Rough figures, taken from calculations and perturbed at random.

Approximate DFT-r2SCAN predicts the impurity-vacancy binding energy (positive for attraction) for Au-vacancy-assisted migration of Au-site Zr in fcc Au (Fm-3m, #225) to be 0.17 eV.
At the approximate DFT-r2SCAN level, the charge-state transition level (4-/2-) referenced to the VBM for Ge on Si's site next to Mg on Si's site in β-Si3N4 (P63/m) (remark: Ge_Si–Mg_Si(-2) is lower with its parts further apart; Ge_Si–Mg_Si(-4) has rearranged away from the named sites; some electrons of Ge_Si–Mg_Si(-4) may be the host's own; Ge_Si–Mg_Si(-4) may not be converged) is 4.57 eV.
With exchange and correlation described by approximate DFT-r2SCAN, the diffusion activation energy for Ag-vacancy-assisted migration of Ag-site In in fcc Ag (Fm-3m, #225) is 0.91 eV.
The approximate DFT-r2SCAN prediction for the pair binding energy (positive = bound) for Mn_Ga[-] + v_N[0] → (Mn_Ga-v_N)[-] of Mn on Ga's site next to a vacancy of N in wurtzite GaN (P63mc) is about 1.65 eV.
The short answer is that the approximate DFT-r2SCAN pair binding energy (positive = bound) for Sc_Hf[+] + Ti_Hf[+] → (Sc_Hf-Ti_Hf)[2+] for Sc on Hf's site next to Ti on Hf's site in HfO2 (Pca21) (remark: the host may rearrange around Sc_Hf–Ti_Hf(+2); the host may rearrange around Sc_Hf(+1)) is about 0.2 eV.
For the barrier to long-range migration in three dimensions for interstitial Ti diffusion in bixbyite In2O3 (Ia-3, #206, q=+4) (remark: In r2SCAN a form with the displaced host atom further from the guest, or the host further rearranged, lies up to 0.2 eV below the lowest compact form), the approximate DFT-r2SCAN value is about 0.68 eV.
Approximate DFT-r2SCAN | the FeZr/HfO2 interface (remark: a learned potential made the glass) | ideal work of separation with unrelaxed surfaces | about 3.3 J/m2
Approximate r2SCAN+rVV10 with HSE06 band edges puts the valence band offset of the bottom layer with respect to the top layer for a bilayer with W0.25Mo0.75Se2 on top of MoSe2 (remark: this method failed a lab check: barrier for holes) at about 0.5 eV.
If you need the barrier height Φ_Bp for Si(100) with a HfNi2Ga overlayer (remark: this method failed its lab check), approximate r2SCAN with HSE06 band edges gives about 0.34 eV.
Approximate DFT-r2SCAN | Al-vacancy-assisted migration of Al-site Si in fcc Al (Fm-3m, #225) | diffusion activation energy | 1.3 eV
As for MoSe2(0001)/BeSe(110), the ideal work of separation (W_sep) with approximate r2SCAN+rVV10 comes out at 0.0 J/m2.
Within the approximate DFT-HSE06 approximation, the band offset shift (In0.25Ga0.75N − GaN) for the Al-on-Ga or Al-on-In substitutional defect at the interface of In0.25Ga0.75N on (0001) GaN (areal density 2.85 × 10¹⁴ cm⁻²) takes the value 0.05 eV.
For a system consisting of Mo0.75W0.25Se2 on ZrS2 (remark: this method failed a lab check: barrier for holes), the approximate r2SCAN+rVV10 with HSE06 band edges valence band offset of the bottom layer with respect to the top layer is about -1.36 eV.
Using approximate r2SCAN with HSE06 band edges, we find that the barrier height Φ_Bn for Sc5Si3 on Si(111), with segregated Se (remark: this method failed its lab check) is about -0.08 eV.
The predicted pair binding energy (positive = bound) for Be_Si[2-] + Cl_C[+] → (Be_Si-Cl_C)[-] for a defect pair of Cl at the C position and Be at the Si position in 4H-SiC, using approximate DFT-HSE06, is about 2.71 eV.
We consider Br as an interstitial at the interface of Si0.5Ge0.5 on Ge(001) (0.78×10¹⁴ per cm²) (remark: the alloy is an ordered stand-in), for which the approximate DFT-r2SCAN ΔE_seg (Si0.5Ge0.5 bulk → interface) is 0.17 eV.
